Estimated by a model fitted to DFT

Calculations on vanadium diffusing interstitially in O2Si in P3221 (α-quartz, 1+ charge state) with ML-predicted r²SCAN yield a migration barrier of 0.84 eV.
With ML-predicted HSE, we obtain for the F_O-P_Zr complex in m-O2Zr (remark: shallow levels aren't counted) a (2-/0) CTL above the VBM of 4.67 eV.
With ML-predicted HSE, we obtain for the Na_Al-V_N complex in AlN an Eb (positive if bound) for neutral defects of 6.09 eV.
With ML-estimated HSE, we obtain for Ag on In's site next to In on O's site in bixbyite In2O3 in Ia-3 (remark: shallow levels aren't counted) a (3+/4+) CTL above the VBM of 0.73 eV.
Calculations on the Te_O-H_i complex in hafnon (HfO4Si) with ML-estimated HSE (remark: shallow levels aren't counted) yield a (+/3+) CTL below the CBM of 5.77 eV.
With estimated HSE, we obtain for the F_O-Ni_i complex in rutile O2Sn an Eb (positive if bound) for F_O⁺ + Ni_i⁺ -> (F_O–Ni_i)²⁺ of -0.33 eV.
Calculations on I on O's site next to N on O's site in HfZrO4 in Pc (an ordered alloy) with ML-HSE (remark: shallow levels aren't counted) yield a (4+/6+) CTL above the VBM of 0.91 eV.
With ML-HSE, we obtain for Ga on W's site next to Se on S's site in 2H-WS2 in P63/mmc an Eb (positive if bound) for Ga_W⁰ + Se_S⁰ -> (Ga_W–Se_S)⁰ of 0.06 eV.
With ML-HSE, we obtain for the Bi_Si-K_Si complex in 3C-CSi in F-43m an Eb (positive if bound) for Bi_Si⁺ + K_Si⁺ -> (Bi_Si–K_Si)²⁺ of -0.16 eV.
With ML-HSE, we obtain for the Si_La-Sn_Al complex in rhombohedral perovskite AlLaO3 an Eb (positive if bound) for Si_La⁺ + Sn_Al⁺ -> (Si_La–Sn_Al)²⁺ of 0.22 eV.
Calculations on Sr diffusing interstitially in BeO in P63mc (wurtzite, 2+ charge state) with ML-r²SCAN yield a migration barrier of 1.69 eV.
Calculations on the Cl_Ge-O_i complex in Ge with ML-HSE yield an Eb (positive if bound) for EF at midgap of 0.81 eV.
With surrogate HSE, we obtain for the Mo_Al-Cu_i complex in alpha-Al2O3 in R-3c an Eb (positive if bound) for Mo_Al²⁻ + Cu_i⁺ -> (Mo_Al–Cu_i)⁻ of 2.23 eV.
With estimated HSE, we obtain for the C_S-Cl_i complex in sphalerite (SZn) an Eb (positive if bound) for C_S⁰ + Cl_i⁰ -> (C_S–Cl_i)⁰ of 1.8 eV.
With ML-r²SCAN, we obtain for Bi migration by the interstitial mechanism in GaN in P63mc (wurtzite, charge +3) a migration barrier of 1.45 eV.
Calculations on the In_Ga-Mn_Ga complex in monoclinic Ga2O3 with ML-estimated HSE yield an Eb (positive if bound) for neutral defects of 0.04 eV.
Calculations on the V_Si-C_i complex in Si with estimated HSE (remark: shallow levels aren't counted) yield a (-/0) CTL above the VBM of 0.93 eV.
With ML-estimated HSE, we obtain for the Sn_Si-V_Si complex in zircon-type O4SiZr an Eb (positive if bound) for neutral defects of 0.58 eV.
With estimated HSE, we obtain for the O_N-Si_i complex in β-N4Si3 an Eb (positive if bound) for O_N⁻ + Si_i⁰ -> (O_N–Si_i)⁻ of 3.23 eV.
Calculations on the Y_Mg-Li_i complex in MgO with ML-estimated HSE (remark: shallow levels aren't counted) yield a (+/2+) CTL above the VBM of 5.89 eV.
With surrogate HSE, we obtain for the Ti_In-F_i complex in InP an Eb (positive if bound) for neutral defects of 1.39 eV.
With estimated HSE, we obtain for the C_B-Ta_B complex in cubic BN an Eb (positive if bound) for C_B⁺ + Ta_B⁰ -> (C_B–Ta_B)⁺ of 0.75 eV.
With ML-HSE, we obtain for the F_Se-V_Se complex in 2H-Se2W in P63/mmc an Eb (positive if bound) for neutral defects of 0.5 eV.
Calculations on the Cl_i-H_i complex in alpha-quartz GeO2 in P3121 with estimated HSE yield an Eb (positive if bound) for Cl_i⁻ + H_i⁺ -> (Cl_i–H_i)⁰ of 1.96 eV.
With surrogate r²SCAN, we obtain for vacancy-mediated Te diffusion on the O sublattice in O2Ti in I41/amd (anatase, 2+ charge state) a migration barrier of 2.41 eV.
Calculations on B on Si's site next to Pt on Si's site in zinc-blende SiGe in F-43m (an ordered alloy) with surrogate HSE (remark: shallow levels aren't counted) yield a (0/+) CTL below the CBM of 0.92 eV.
Calculations on Si migration by the interstitial mechanism in ZnTe in F-43m (zinc-blende, charge -2) with ML-HSE yield a migration barrier of 0.84 eV.
With surrogate HSE, we obtain for the Na_Zn-Nb_Ga complex in GaInO4Zn in P2/m (an ordered alloy) an Eb (positive if bound) for neutral defects of 3.41 eV.
Calculations on Ge diffusing interstitially in AlAs (2- charge state) with surrogate HSE yield a migration barrier of 1.12 eV.
Calculations on Se diffusing interstitially in HfO2 in Pca21 (polar orthorhombic, 2+ charge state) with ML-estimated HSE yield a migration barrier of 1.56 eV.
Calculations on the Ti_Sc-Cr_i complex in cubic O3Sc2 with estimated HSE yield an Eb (positive if bound) for Ti_Sc⁺ + Cr_i²⁺ -> (Ti_Sc–Cr_i)³⁺ of -0.2 eV.
With ML-predicted HSE, we obtain for the Nb_Y-Y_i complex in cubic O3Y2 in Ia-3 (remark: shallow levels aren't counted) a (3+/4+) CTL above the VBM of 2.83 eV.